# Neural-network predictions for materials that may not exist

With ML-r²SCAN, we obtain for Ga4Pt5Y2 (Fmmm) an interband ε2 (0.75 eV) of 51.
With ML-r²SCAN, we obtain for Al4Ag2La3 (P-3) an interband ε2 (0.75 eV) of 45.2.
Calculations on Fe3SiC (Cmcm) with ML-r²SCAN yield an interband ε2 (0.75 eV) of 37.3.
Calculations on TiRhGe (P63/mmc) with ML-r²SCAN yield an interband ε2 (0.75 eV) of 35.9.
Calculations on AuBiSb2 (C2/m) with ML-r²SCAN+rVV10 yield an interband ε2 (0.75 eV) of 73.
With ML-r²SCAN, we obtain for ZrY6Zn2 (P6/mmm) an interband ε2 (0.75 eV) of 45.3.
Calculations on Mo6YS8 (R-3) with ML-r²SCAN yield an interband ε2 (0.75 eV) of 2.85.
Calculations on Al3RuMg2 (P63/mmc) with ML-r²SCAN yield an interband ε2 (0.75 eV) of 40.3.
Calculations on Hf2Ti15Ga35Ge7B2 (P42/nnm) with ML-r²SCAN yield an interband ε2 (0.75 eV) of 41.7.
Calculations on Pu2CuLiO8 (Cmmm) with ML-r²SCAN yield an interband ε2 (0.75 eV) of 6.0.
Calculations on SnFeTa (F-43m) with ML-r²SCAN yield an interband ε2 (0.75 eV) of 7.6.
With ML-r²SCAN, we obtain for Al4GaIrY (P4/mmm) an interband ε2 (0.75 eV) of 22.1.